a ScNi5/GaAs (110) Schottky junction was studied in ML-r2SCAN with HSE06 band edges (remark: this method failed a lab check), where its Schottky barrier Φn equals 0.49 eV. a TaC/Ge (001) Schottky junction was studied in ML-r2SCAN with HSE06 band edges (remark: this method failed a lab check), where its Schottky barrier Φn equals 0.60 eV. an Ag3In/SiGe (001) Schottky junction was studied in ML-r2SCAN with HSE06 band edges (remark: this method failed a lab check), where its Schottky barrier Φn equals 0.80 eV. Within ML-r2SCAN with HSE06 band edges, ZrRuSi on 3C-SiC(001) (remark: this method failed a lab check) is found to have a Schottky barrier Φn of 0.38 eV. Within ML-r2SCAN with HSE06 band edges, a Zr2Pd/diamond (111) Schottky junction (remark: this method failed a lab check) is found to have a Schottky barrier Φn of 4.00 eV. Rh2Si on GaP(001) was studied in ML-r2SCAN with HSE06 band edges (remark: this method failed a lab check), where its Schottky barrier Φn equals 1.24 eV. Within ML-r2SCAN with HSE06 band edges, a GdSi/AlGaN2 (000-1) Schottky junction (remark: this method failed a lab check; 4f levels left out) is found to have a Schottky barrier Φn of 1.80 eV. Within ML-r2SCAN with HSE06 band edges, an YSb/AlN (000-1) Schottky junction (remark: this method failed a lab check) is found to have a Schottky barrier Φn of 2.40 eV.